Predictions of a model fitted to DFT for possibly hypothetical materials (not calculations)

Cu₁₀GaTl₃S₈ in Pbcn, #60; ML-r2SCAN and r2SCAN+rVV10; total (electronic + ionic) dielectric constant 21.3
Er(OH)Se in P21/m; ML-r2SCAN; total (electronic + ionic) dielectric constant 12.8
Mn₂Sb₃O₆Cl in P2/c, #13; ML-r2SCAN+U and HSE06; total (electronic + ionic) dielectric constant 12.3
Te₂S₄ in Cmc2₁, #36; ML-r2SCANh; total (electronic + ionic) dielectric constant 18.6
Li2GaFeSi4O12 in P21/c; ML-r2SCAN+U, with HSE06's ε∞; total (electronic + ionic) dielectric constant 8.3
Ag₂ZnSnS₄ (silver zinc tin sulfide) in P4̄2m, #111; ML-r2SCAN+U and PBEsol+U; total (electronic + ionic) dielectric constant 10.3
FeSb2O4 in P42/mbc; ML-r2SCAN+U and HSE06; total (electronic + ionic) dielectric constant 10.5
CdSe₂O₃·2H₂O in P2₁/c, #14; ML-r2SCAN+D4; total (electronic + ionic) dielectric constant 6.7
HfBe₂Ba₂O₆ in C2/m, #12; ML-PBE0; total (electronic + ionic) dielectric constant 16.6
SnNa₂Se₃ in Cc, #9; ML-r2SCAN and r2SCAN+rVV10; total (electronic + ionic) dielectric constant 8.2
Sc₄GaCuS₈ in F4̄3m, #216; ML-r2SCAN and HSE06; total (electronic + ionic) dielectric constant 13.6
Cu₂AlSc₃ZrO₉ in P1̄, #2; ML-r2SCAN; total (electronic + ionic) dielectric constant 16.0
MnNa₄Cl₆F in I4̄m2, #119; ML-r2SCAN+U and HSE06; total (electronic + ionic) dielectric constant 7.3
C8H8N2S in R-3m; ML-r2SCAN; total (electronic + ionic) dielectric constant 3.98
BaMn3S4 in Cmc21; ML-r2SCAN; total (electronic + ionic) dielectric constant 11.8
Ba2ZnO2I2 in C2/m; ML-HSEsol; total (electronic + ionic) dielectric constant 10.6
CdBr₂ (cadmium bromide) in Amm2, #38; ML-r2SCAN+U+rVV10 and HSE06; total (electronic + ionic) dielectric constant 7.3
RbBe2F5 in C2; ML-r2SCAN; total (electronic + ionic) dielectric constant 4.53
K3NpO4(O2) in C2/m; ML-r2SCANh; total (electronic + ionic) dielectric constant 8.6
ZnBaSb₂O₅ in C2/c, #15; ML-PBE0; total (electronic + ionic) dielectric constant 12.3
Gd2Mo3O12 in C2/c; ML-r2SCAN; total (electronic + ionic) dielectric constant 12.6
Ti₂CoCaO₆ in R3, #146; ML-r2SCAN+U and HSE06; total (electronic + ionic) dielectric constant 22.5
Li₂Se₂O₇ in Pnma, #62; ML-PBEsol+U; total (electronic + ionic) dielectric constant 7.5
InLi₆N₃ in Pnma, #62; ML-r2SCAN; total (electronic + ionic) dielectric constant 15.8